Neural-network predictions (not first-principles results)

[ML-HSE06] TlRuO4 (P-1): predicted E_gap = 1.49 eV